Compound & Symmetry & System & Theory & Remark & Result \\
\hline
monoclinic intermetallic RhNi$_2$Ba$_4$ & No. 12 & - & ML-DFT-r2SCAN & - & reflectivity at 550 nm 47.1 % \\
GdB$_6$/AlSb (001) interface & - & - & ML-r2SCAN with HSE06 band edges & this method failed a lab check; 4f levels left out & p-type Schottky barrier 0.67 eV \\
hexagonal intermetallic TbCr$_6$Ga$_{11}$ & No. 187 & - & ML-DFT-r2SCAN & - & v$_t$ 2.88 km/s \\
cubic B$_3$Eu$_4$LiN$_6$ & No. 229 & - & ML-DFT-r2SCAN & - & Fermi-level spin polarization magnitude 99.8 % \\
monoclinic BiCoF$_5$ & No. 15 & - & ML-r2SCAN+U and HSE06 & - & ionic dielectric constant ε$_{ion}$ 12.5 \\
monoclinic C$_8$H$_7$KSe$_2$ & No. 14 & - & ML-r2SCAN+rVV10 shifted to the HSE06 gap & - & Abbe number 10.6 \\
orthorhombic Hf$_{10}$Mo$_6$NbSb$_{12}$Ta$_5$V$_2$ & No. 69 & - & ML-DFT-r2SCAN & - & reflectivity at 450 nm 49.6 % \\
BaSr3O4 & Cmmm & Cl on O's site, in the growth that favours it most & ML-r2SCAN with HSE06 band edges & further charges may be stable & defect formation energy ΔH$_D$,q (q = 0, E$_F$ = E$_V$) 2.06 eV \\